compound  space group  method  distance to the next valence band of its spin [eV]
Ce3CuSiTe7  P63  ML-r²SCAN  0.004
Li<sub>4</sub>YCr<sub>3</sub>O<sub>8</sub>  P2/m, no. 10  ML-r2SCAN+U  0.033
Mn<sub>2</sub>VSbO<sub>6</sub>  Pnma, no. 62  ML-r2SCAN+U  0.001
manganese(II) metavanadate  P-31m, no. 162  ML-r2SCAN+U  0.074
K<sub>2</sub>CoZr<sub>3</sub>O<sub>8</sub>  P1, no. 1  ML-r2SCAN+U  0.077
NaCoRuCl<sub>6</sub>  C2, no. 5  ML-r2SCAN+U  0.073
cobalt tetrachloroaluminate  C2/c, no. 15  ML-r2SCAN+U+rVV10  0.005
Ba<sub>2</sub>CoNbO<sub>6</sub>  P6<sub>3</sub>/mmc, no. 194  ML-r2SCAN+U  0.002
YMnW<sub>2</sub>O<sub>8</sub>  P1, no. 1  ML-r2SCAN+U  0.777
Co<sub>7</sub>Ru<sub>2</sub>O<sub>12</sub>  C2/c, no. 15  ML-r2SCAN+U  0.013
Ca<sub>2</sub>Mn<sub>3</sub>O<sub>8</sub>  C2/m, no. 12  ML-r2SCAN+U  0.092
CH<sub>3</sub>GdO<sub>7</sub>Se  P4<sub>1</sub>, no. 76  ML-r2SCAN+U  0.001
CsInNpF6  P-42m  ML-r2SCAN+rVV10  0.063
Mn2PdI8  P-421c  ML-r2SCAN+U+rVV10  0.007
Na<sub>2</sub>CuNiO<sub>3</sub>  Pm, no. 6  ML-r2SCAN+U  0.282
AgFe<sub>2</sub>InSe<sub>4</sub>  I-42m, no. 121  ML-r²SCAN  0.263
I<sub>4</sub>H<sub>16</sub>Cl<sub>4</sub>CuN<sub>6</sub>  C2/c, no. 15  ML-r2SCAN+rVV10  0.035
Ca3Fe4Ag4F22  P-4m2  ML-r2SCAN+U  0.003
LaFeN<sub>2</sub>  P-1, no. 2  ML-r²SCAN  0.023
CrAsSe<sub>3</sub>  Pnma, no. 62  ML-r2SCAN+rVV10  0.016
RbLaCuO3  C2/m  ML-r²SCAN  0.003
CuNi<sub>11</sub>Mo<sub>12</sub>O<sub>48</sub>  P1, no. 1  ML-r²SCAN  0.362
SrNiVO<sub>5</sub>  C2/c, no. 15  ML-r2SCAN+U  0.045
GaCr(BO3)2  R-3  ML-r2SCAN+U  0.066